{"formula": "Sr3Pd7Zn2", "sg": "P63mc", "xc": "ML-r2SCAN", "bulk resistivity at room temperature [μΩ cm]": 23}
{"formula": "La6Sm12Ga2Co7", "sg": "#143", "xc": "ML-PBEsol", "bulk resistivity at room temperature [μΩ cm]": 285}
{"formula": "Sc6Ge10Ir4Rh3", "sg": "#166", "xc": "ML-r2SCAN", "bulk resistivity at room temperature [μΩ cm]": 89}
{"formula": "SnPd6Rh2Se12", "sg": "#2", "xc": "ML-r2SCAN", "bulk resistivity at room temperature [μΩ cm]": 105}
{"formula": "LaFeGa", "sg": "#12", "xc": "ML-PBEsol with spin–orbit coupling", "bulk resistivity at room temperature [μΩ cm]": 113}
{"formula": "Al5Ga4Ni4Ge5", "sg": "C2/m", "xc": "ML-PBEsol", "bulk resistivity at room temperature [μΩ cm]": 25}
{"formula": "VIn3Ru", "sg": "#8", "xc": "ML-PBEsol with spin–orbit coupling", "bulk resistivity at room temperature [μΩ cm]": 95}
{"formula": "ScNiPdAl", "sg": "#216", "xc": "ML-r2SCAN", "bulk resistivity at room temperature [μΩ cm]": 18}
{"formula": "Ca4ScHg3Bi2", "sg": "#139", "xc": "ML-PBEsol", "bulk resistivity at room temperature [μΩ cm]": 57}
{"formula": "Zr3S2", "sg": "#139", "xc": "ML-PBEsol with spin–orbit coupling", "bulk resistivity at room temperature [μΩ cm]": 30}
{"formula": "WRh4Pt4", "sg": "#1", "xc": "ML-PBEsol with spin–orbit coupling", "bulk resistivity at room temperature [μΩ cm]": 36}
{"formula": "Ca6RhN", "sg": "#163", "xc": "ML-r2SCAN", "bulk resistivity at room temperature [μΩ cm]": 33}
{"formula": "TiNiAs", "sg": "#62", "xc": "ML-r2SCAN", "bulk resistivity at room temperature [μΩ cm]": 95}
{"formula": "MoTc2Ga", "sg": "#225", "xc": "ML-PBEsol", "bulk resistivity at room temperature [μΩ cm]": 21}
{"formula": "ErTc2Si2", "sg": "#139", "xc": "ML-r2SCAN", "bulk resistivity at room temperature [μΩ cm]": 29}
{"formula": "Fe5Sn7", "sg": "#107", "xc": "ML-PBEsol with spin–orbit coupling", "bulk resistivity at room temperature [μΩ cm]": 98}